Learned estimates of DFT results for known or invented materials (not calculations)

1. strontium platinum antimonide SrPt5Sb2 in Immm: ML-r2SCAN formation energy with spin-orbit coupling -0.5 eV/atom
2. Ba3ZrF10 in Cmcm: ML-r2SCAN estimated gap slope with log volume -0.5 eV